Surrogate-model predictions

We ran surrogate r2SCAN on the +3 state of the interstitial Sb atom in CaF2 (Fm-3m) (fluorite-type) and found that its diffusion barrier is 2.11 eV.
When Cd on Zn's site next to F on O's site in InGaZnO4 (P2/m) (an ordered alloy) is calculated with ML-estimated HSE06, the binding energy with pair and constituents neutral is 0.09 eV.
When Sn_Ti bound to a nearest-neighbour Ti vacancy in TiC (Fm-3m) (rock-salt) is calculated with ML-predicted r2SCAN, the migration enthalpy is 5.29 eV.
When Nb on the Zn site paired with a Zn vacancy [-2] in ZnS (F-43m) (zinc-blende) is calculated with estimated r2SCAN, the migration barrier is 1.63 eV.
When Li on Hf's site next to interstitial O in monoclinic HfO2 is calculated with ML-HSE06, the binding energy (positive if they attract) (Li_Hf(0) + O_i(+1) → Li_Hf–O_i(+1)) is 1.94 eV.
We ran surrogate HSE06 on interstitial Cu immediately neighbouring a single Mg atom replacing Si in 4H-SiC and found that its defect-pair binding energy for Mg_Si(-2) + Cu_i(+1) → Mg_Si–Cu_i(-1) is 1.7 eV.
We ran ML-HSE06 on a vacancy on the O sublattice and the Sn-on-La substitution on neighbouring sites in hexagonal La2O3 and found that its binding energy (positive if they attract) (Sn_La(-3) + v_O(0) → Sn_La–v_O(-3)) is 1.36 eV.
When a complex of substitutional In on the Si site and Cl at a site normally held by Si at nearest-neighbour separation in diamond cubic Si is calculated with estimated HSE06, the fixed-charge binding energy for Cl_Si(+1) + In_Si(-1) → Cl_Si–In_Si(0) is 1.64 eV.
We ran ML-r2SCAN on Ti substituting Zn and migrating via a Zn vacancy with charge -2 in zinc-blende ZnTe and found that its migration barrier is 1.4 eV.
When C occupying one Ga site and one Cu atom in an interstitial position side by side in wurtzite GaN is calculated with estimated HSE06 (remark: shallow levels aren't counted), the thermodynamic charge transition level (+2/0) from the valence band is 2.13 eV.
We ran ML-HSE06 on one P atom in place of a host Cu atom immediately neighbouring interstitial N in cuprite Cu2O (remark: shallow levels aren't counted) and found that its (+1/0) level measured from the valence band maximum is 1.47 eV.
We ran ML-estimated HSE06 on In on Sn's site next to In on Sn's site in romarchite (SnO) and found that its pair binding energy at total charge -1 is 0.05 eV.
We ran ML-HSE06 on F occupying one O site in the first coordination shell of one Be atom in place of a host Mg atom in MgO (Fm-3m) and found that its binding energy (positive if they attract) (Be_Mg(0) + F_O(+1) → Be_Mg–F_O(+1)) is 0.49 eV.
We ran ML-HSE06 on antimony on the zinc site next to a Zn_i interstitial in wurtzite ZnO (remark: shallow levels aren't counted) and found that its transition level above valence band (+3/+2) is 1.88 eV.
When a complex of Ge replacing a Hf atom and La at a Zr site in HfZrO4 (Pc) (an ordered alloy) is calculated with ML-estimated HSE06 (remark: shallow levels aren't counted), the transition level above valence band (+2/+1) is 0.4 eV.
We ran estimated HSE06 on substitutional rhenium on the germanium sublattice paired with a Sb_Ge substitution in germanium and found that its binding energy (positive if they attract) (Fermi level at mid-gap) is 0.03 eV.